Machine-learning estimates, not calculations

We ran surrogate r2SCAN+rVV10 on a hexagonal Ru (101̄0)/trigonal PtSe₂ (0001) stack and found that its work of separation is 1.88 J/m2.
When R-3m Y2C(10-14) on Cmcm ZrSi2(010) is calculated with surrogate r2SCAN+rVV10, the work of separation is 3.34 J/m2.